Task: estimate the ML model of a learned potential result for Si₀.₆Ti₀.₂₄Y₀.₁₆O₁.₀₆N₀.₅₇ glass.
Answer: density 3.44 g/cm3